- Si(100) with a Hf5Si3 overlayer, with segregated Sr: ML-r²SCAN with HSE06 band edges (remark: this method failed a lab check) n-type Schottky barrier height 0.23 eV
- AlGaN2(000-1) with a VRh3 overlayer: ML-r²SCAN with HSE06 band edges (remark: this method failed a lab check) n-type Schottky barrier height 1.90 eV
- AlGaN2(0001) with a CaAu5 overlayer: ML-r²SCAN with HSE06 band edges (remark: this method failed a lab check) n-type Schottky barrier height 1.77 eV
- YCu2 on Si(111), with segregated Mg: ML-r²SCAN with HSE06 band edges (remark: this method failed a lab check) n-type Schottky barrier height 0.37 eV
- GaN(0001) with a HfGe overlayer: ML-r²SCAN with HSE06 band edges (remark: this method failed a lab check) n-type Schottky barrier height 0.66 eV
- 4H-SiC(000-1) with a Zn overlayer: ML-r²SCAN with HSE06 band edges (remark: this method failed a lab check) n-type Schottky barrier height 2.69 eV
- ZnS(001) with a HfAl3 overlayer: ML-r²SCAN with HSE06 band edges (remark: this method failed a lab check) n-type Schottky barrier height 0.94 eV
- 4H-SiC(000-1) with a Ta2B overlayer: ML-r²SCAN with HSE06 band edges (remark: this method failed a lab check) n-type Schottky barrier height 1.28 eV
- CdTe(001) with a LaZn4 overlayer: ML-r²SCAN with HSE06 band edges (remark: this method failed a lab check) n-type Schottky barrier height 0.07 eV
- Si(100) with an ErAs overlayer, with segregated C: ML-r²SCAN with HSE06 band edges (remark: this method failed a lab check; 4f levels left out) n-type Schottky barrier height 0.37 eV
- Si(111) with an YZn overlayer: ML-r²SCAN with HSE06 band edges (remark: this method failed a lab check) n-type Schottky barrier height 0.25 eV
- Si(111) with a PtAl2 overlayer: ML-r²SCAN with HSE06 band edges (remark: this method failed a lab check) n-type Schottky barrier height 0.74 eV